formula & space group & theory & ΔE to next VB (same spin) [eV] \\
\hline
Cs2F5Mo & #15 & ML-r2SCAN+U & 0.009 \\
Hg5Ni3O8 & #166 & ML-r2SCAN & 0.019 \\
Cd2F8MnSr & #82 & ML-r2SCAN+U & 0.021 \\
F2Fe2O7P2Sr & #59 & ML-r2SCAN+U & 0.000 \\
ordered MnAgSnBr3.75Cl1.25 & #1 & ML-r2SCAN+U+rVV10 & 0.054 \\
F12MgNi3Pb2 & #138 & ML-r2SCAN+U & 0.005 \\
F6MnSn2 & #12 & ML-r2SCAN+U & 0.122 \\
CuO5Ti2 & #15 & ML-r2SCAN & 0.067 \\
MnNi8O9 & #162 & ML-r2SCAN+U & 0.009 \\
Fr4Na2Eu2PaCl17 & C2/m & ML-r2SCAN+rVV10 & 0.010 \\
CaFeO5Zr & #15 & ML-r2SCAN+U & 0.034 \\
Fe2Ni2O14Zr3 & #1 & ML-r2SCAN+U+rVV10 & 0.087 \\
CuO4PtZn & #74 & ML-r2SCAN & 0.064 \\
CrCsTe2 & #8 & ML-r2SCAN+rVV10 & 0.096 \\
NaNd2RuO6 & P21/c & ML-r2SCAN & 0.007 \\
Ba2PaVO6 & Fm-3m & ML-r2SCAN & 0.015 \\
MgMnGe2O6 & P-3m1 & ML-r2SCAN+U & 0.013 \\
AsDyIn2Mn2O7 & #46 & ML-r2SCAN+U & 0.022 \\
Lu6O16UZn & #134 & ML-r2SCAN & 0.008 \\
MoO6SnTa & #102 & ML-r2SCAN+U & 0.004 \\
Mo4Na2O13 & #2 & ML-r2SCAN & 0.014 \\
CrNdO6 & #5 & ML-r2SCAN+rVV10 & 0.156 \\
SrCuV2O7 & Pnma & ML-r2SCAN & 0.000 \\
CaNpRb2Te4 & #10 & ML-r2SCAN+rVV10 & 0.071 \\
CrF7Fr3 & #55 & ML-r2SCAN+U & 0.003 \\
Cu3Ir3Mo3O20Si2 & #163 & ML-r2SCAN & 0.004 \\
F7Mn2OZn2 & #71 & ML-r2SCAN+U & 0.175 \\
As3O12SbV2 & #15 & ML-r2SCAN+U & 0.005 \\
Eu5I6O4Si & #15 & ML-r2SCAN & 0.000 \\
CuF14MgSc2Sr2 & #15 & ML-r2SCAN+U & 0.001 \\
NbNiO3 & P-1 & ML-r2SCAN+U & 0.322 \\
BiCoCuO4 & #74 & ML-r2SCAN+U & 0.022 \\